Formula & Space group & System & Method & Remark & Result \\
\hline
Ga14As16Te14S56 glass & - & - & an ML model of a learned potential & - & density 3.56 g/cm³ \\
film of hexagonal ZrB2 (10-11) on orthorhombic SrCaSi (001) & - & - & ML-r2SCAN+rVV10 with HSE06 band edges & this method failed a lab check & electron barrier 0.45 eV \\
64.8Ta2O5·20.4Nb2O5·14.8HfO2 glass & - & - & ML-r2SCAN+rVV10 & a learned potential made the glass & Young's modulus 88 GPa \\
BaNi(SeO3)2 & C2/c & - & ML-DFT (r2SCAN) & - & mean electron effective mass 7.2 m_e \\
Bi6WO12 & R-3 & - & ML-DD-RSH-CAM with spin-orbit coupling & - & estimated band gap 3.61 eV \\
Cr3Mn2Ge3C & P6_3/mcm & - & ML-DFT (r2SCAN) & - & bulk modulus 115 GPa \\
SrGa3N3 & R3m & (11-20) face & ML-DFT (r2SCAN) & - & surface energy 1.12 J/m2 \\
TaRh3 deposited on SiGe (110) & - & - & ML-r2SCAN with HSE06 band edges & this method failed a lab check & electron barrier 0.76 eV \\
Na2BiScSe4 & P2/m & - & ML-r2SCAN+rVV10 & - & mean electron effective mass 0.65 m_e \\
42.5ZrO2·33.3SrO·14.9Ta2O5·9.2SiO2 glass & - & - & ML-r2SCAN with HSE06's shift & a learned potential made the glass; this method failed a lab check & estimated Tauc gap 5.16 eV \\
Y8In2TeSe14 & I4_1md & - & ML-hybrid DFT (HSE06) & - & electronic permittivity 6.60 \\
Zr6NiSc5 & Immm & - & ML-DFT (r2SCAN) & - & plasma frequency 2.43 eV \\